Estimates only: a machine-learned model predicted what each named method would give, and no value below is a calculation or measurement. Some random noise has been added.

Note on Ti on Si's site next to interstitial Ti in diamond cubic Si (Fd-3m): association energy (neutral pair from neutral constituents, positive if bound) with estimated HSE06 is about 1.05 eV.
With estimated HSE06, the stepwise interstitial binding energy for the complex formed when an extra Mo atom between lattice sites joins the Se4V cluster in Si (remark: all defects neutral) is 0.1 eV.
Our estimated HSE06 estimate of the pair binding energy for neutral pair from neutral constituents (isolated defects minus complex) for Cu on Si's site next to Ti on Si's site in diamond cubic Si (Fd-3m) is about 1.4 eV.
Estimated HSE06 predicts the binding energy of the complex for neutral pair from neutral constituents (positive = bound) for a defect pair of a Nb substitutional and an Au substitutional in Ge to be about 0.5 eV.
In the estimated HSE06 description of a single N2SbV defect in diamond cubic Si, the total neutral-cluster binding energy is 6.55 eV.
The estimated HSE06 binding energy (positive if they attract) (between neutral defects) for a nearest-neighbor Re_Si–Zr_Si pair in zincblende SiGe (atomically ordered alloy) is 0.5 eV.
The table lists the estimated HSE06 pair binding energy for neutral defects (isolated defects minus complex) for the (F_i–Br_Si) defect complex in zinc-blende SiGe (an ordered alloy) as 1.5 eV.
What does estimated HSE06 give for the pairing energy for neutral defects (positive = bound) of an indium–titanium defect pair (In_{Ge}–Ti_{Ge}) in α-Ge? 0.1 eV.
As for a complex of one vacancy and one Bi and one B on adjoining lattice sites in Si (elemental silicon) (remark: all defects neutral), the total cluster binding energy with estimated HSE06 comes out at 3.0 eV.
In this work, the association energy (energy cost of separating the pair) for neutral pair from neutral constituents for interstitial Al next to interstitial Sc in diamond cubic Si (Fd-3m) at the estimated HSE06 level is about 1.10 eV.
In estimated HSE06, the interstitial detachment energy (cost of moving the added interstitial far from the cluster, all species neutral) associated with the Hf_i defect added to a dopant-vacancy complex of composition CV in diamond cubic Si (Fd-3m) is about 5.1 eV.
As for Bi on Si's site next to interstitial Pd in diamond cubic Si (Fd-3m), the binding energy Eb (neutral pair from neutral constituents, energy released on pairing) with estimated HSE06 comes out at about 0.46 eV.
Within the estimated HSE06 approximation, the pair binding energy (energy released on pairing) for neutral defects for a Nb–Li defect pair (Nb_i–Li_Ge) in zinc-blende Si0.5Ge0.5 (an ordered alloy) takes the value 2.4 eV.
For a system consisting of Al on Ge's site next to Ta on Ge's site in diamond-cubic Ge (Fd-3m), the estimated HSE06 E_bind for neutral pair from neutral constituents (positive = bound) is 0.3 eV.
